These calculated values have been blurred a little, so none is exact.

In the case of the complex formed by nitrogen on the oxygen site and the lanthanum vacancy (N_O–V_La) in hexagonal La2O3, the metastable transition level below conduction band (-1/-2) from approximate hybrid DFT (HSE06) is 2.43 eV.
For the complex formed by zirconium on the indium site and the oxygen self-interstitial (Zr_In–O_i) in bixbyite In2O3 (Ia-3), the approximate PBE0 transition level above valence band (+2/+1) is 0.54 eV.
We consider the complex formed by the oxygen vacancy and hydrogen in an interstitial position (V_O–H_i) in cubic O3Y2 (Ia-3) (remark: the atom fills the vacancy), for which the approximate hybrid DFT (HSE06) binding energy (positive if they attract) (between neutral defects) is 3.04 eV.
For the migration barrier (within the (0 0 1) plane) for Pd_i migration in OZn (q=+1, unpaired electrons: 1), the approximate hybrid DFT (HSE06) value is 0.7 eV.
The approximate DFT (r2SCAN) functional places the lowest energy found relative to the nearest pair (charge +2, 4.51 Å apart) for Y on Ca's site next to a vacancy of F in CaF2 (Fm-3m) at -0.4 eV.
In the approximate hybrid DFT (HSE06) description of O substituting for As at the In0.5Al0.5As/In0.5Ga0.5As(001) heterointerface (1.44×10¹⁴ atoms/cm²), the segregation energy (from the interior of In0.5Ga0.5As) is -0.96 eV.
Method: approximate hybrid DFT (HSE06); property: binding energy (positive if they attract) (between neutral defects); structure: the complex formed by silicon on the germanium site and the oxygen vacancy (Si_Ge–V_O) in hexagonal GeO2; value: -1.14 eV.
For the complex formed by arsenic on the nitrogen site and indium on the gallium site (As_N–In_Ga) in GaN, we find the approximate DFT (r2SCAN) binding energy (positive if they attract) (As_N(+1) + In_Ga(0) → As_N–In_Ga(+1)) to be about -0.5 eV.
According to approximate DFT (r2SCAN), the upper bound on the migration barrier (in all three dimensions) for Hf_i migration in orthorhombic F3Y (q=+2) (remark: At the highest saddle the closed shell isn't the lowest electronic state) equals about 1.98 eV.
For Tc in Au at 500 K, we find the approximate DFT (r2SCAN) free energy of segregation to grain boundaries to be about 0.2 eV.
We report the approximate hybrid DFT (HSE06) segregation energy (from the interior of Ge) for Li_i at the GaAs/Ge(001) heterointerface (1.55×10¹⁴ atoms/cm²) as about -0.15 eV.
For the transition level below conduction band (+2/+1) of the complex formed by antimony on the tin site and zinc on the tin site (Sb_Sn–Zn_Sn) in cassiterite (O2Sn), approximate hybrid DFT (HSE06) yields 3.41 eV.
